Estimates for ideal, clean interfaces

film of cubic CoAl(111) on tetragonal InBi(001) | ML-r2SCAN+rVV10 | work of separation: 2.75 J/m²
Al3Sc(111) on top of NbSi2(0001) | ML-r2SCAN+rVV10 (remark: this method has passed no lab check, and failed one on pairs that react) | work of separation: 3.22 J/m²
film of tetragonal Sn(110) on monoclinic ZrO2(110) | ML-r2SCAN+rVV10 (remark: this method failed a lab check: work of separation) | work of separation: 0.73 J/m²
film of hexagonal Ru(10-10) on hexagonal Nb2AlC(0001) | ML-r2SCAN+rVV10 | work of separation: 6.18 J/m²
I4/mcm Ta2Ni(211) on P4/nmm LaCuOSe(100) | ML-r2SCAN+rVV10 (remark: this method failed a lab check: work of separation) | work of separation: 2.44 J/m²
Ba(110) on top of Ta2O5(100) | ML-r2SCAN+rVV10 (remark: this method failed a lab check: a work of adhesion's change between two substrates) | work of separation: 1.27 J/m²
film of hexagonal Mg(10-10) on tetragonal NbP(101) | ML-r2SCAN+rVV10 | work of separation: 2.18 J/m²
Fm-3m Cu(111) on I41/amd Sn(110) | ML-r2SCAN+rVV10 | work of separation: 2.12 J/m²
film of cubic ScPt(110) on monoclinic LuNbO4(110) | ML-r2SCAN+rVV10 (remark: this method failed a lab check: work of separation) | work of separation: 1.84 J/m²
film of tetragonal BaO2(110) on cubic GeTe(100) | ML-r2SCAN+rVV10 | work of separation: 0.47 J/m²
Ca(001) on C(111) (diamond structure) | ML-r2SCAN+rVV10 (remark: this method failed its lab check) | work of separation: 1.53 J/m²
P-6m2 MoC(10-10) on P-3m1 Pr2O2Se(01-11) | ML-r2SCAN+rVV10 (remark: this method failed a lab check: work of separation) | work of separation: 1.43 J/m²
film of hexagonal Ti3SiC2(10-12) on tetragonal Mo2N(001) | ML-r2SCAN+rVV10 | work of separation: 3.89 J/m²
film of cubic V3Sn(110) on trigonal Zr5Te6(11-20) | ML-r2SCAN+rVV10 | work of separation: 3.27 J/m²
film of trigonal Ta2C(0001) on trigonal IrGe4(0001) | ML-r2SCAN+rVV10 | work of separation: 4.25 J/m²
film of W(100) (Im-3m) on hexagonal CuS(0001) | ML-r2SCAN+rVV10 | work of separation: 3.96 J/m²
film of cubic Li(110) on cubic YPt3(100) | ML-r2SCAN+rVV10 | work of separation: 3.78 J/m²
film of cubic Ta(110) on monoclinic CaGa4O7(100) | ML-r2SCAN+rVV10 (remark: this method failed a lab check: work of separation) | work of separation: 2.95 J/m²
film of orthorhombic ZrO2(100) on cubic Rb2PtCl6(100) | ML-r2SCAN+rVV10 | work of separation: 0.23 J/m²
film of hexagonal HfB2(0001) on orthorhombic LaRh(010) | ML-r2SCAN+rVV10 | work of separation: 3.1 J/m²
film of cubic PrHg(100) on cubic Xe(111) | ML-r2SCAN+rVV10 (remark: this method failed a lab check: work of separation) | work of separation: 0.38 J/m²
film of orthorhombic SrRuO3(010) on cubic AgBr(100) | ML-r2SCAN+rVV10 (remark: this method failed a lab check: work of separation) | work of separation: 1.25 J/m²
film of hexagonal Be(0001) on rhombohedral KLaTe2(0001) | ML-r2SCAN+rVV10 (remark: this method failed a lab check: work of separation) | work of separation: 0.36 J/m²
film of tetragonal TiAlN2(001) [rock salt (100)] on cubic VTc(100) | ML-r2SCAN+rVV10 | work of separation: 5.89 J/m²